Estimates for ideal, clean interfaces

With ML-r2SCAN+rVV10, we obtain for a hexagonal Ti2GaC(0001)/cubic HoTl(111) junction a W_sep of 3.02 J/m^2. Calculations on an orthorhombic PtF4(100)/trigonal HfS2(0001) junction with ML-r2SCAN+rVV10 yield a W_sep of 0.23 J/m^2. Calculations on a cubic ZnTe(100)/monoclinic Li3TaO4(001) junction with ML-r2SCAN+rVV10 yield a W_sep of 0.76 J/m^2. Calculations on a face-centered cubic Pd(111)/hexagonal close-packed Os(10-10) junction with ML-r2SCAN+rVV10 yield a W_sep of 4.98 J/m^2.